# Predictions of a model fitted to DFT for materials that may not exist (not calculations)

ML-r²SCAN+rVV10 with HSE06 band edges run on Au (111)/NaCl (110) interface finished: electron barrier = 3.6 eV
ML-r²SCAN+rVV10 run on amorphous (Nb2O5)0.37(HfO2)0.493(BaO)0.137 (remark: a learned potential made the glass) finished: Young's modulus = 85 GPa
ML-r²SCAN run on Sc2B3N5 in No. 4, neutral N monovacancy (V_N), N-rich finished: formation energy = 3.7 eV
ML-r²SCAN+rVV10 run on Rb2MgO2 in Pbcn finished: bulk modulus = 46 GPa
ML-r²SCAN run on NiMn2As2(1 1 1) surface in No. 115 finished: work function = 4.5 eV
ML-r²SCAN run on InAlAs2 (001) covered by Nb3Rh finished: interface energy = 0.6 J/m²
ML-DD-RSH-CAM run on CuSr2O2Br in No. 166, Eu on the Sr site (Eu_Sr) (remark: further charges may be stable) finished: transition level above valence band (+1/0) = 2.6 eV
ML-r²SCAN with hybrid band edges run on a-Sn0.9Zr0.1O2/1L-WS2 interface (remark: a learned potential made the glass; this method failed a lab check) finished: electron barrier = -1.5 eV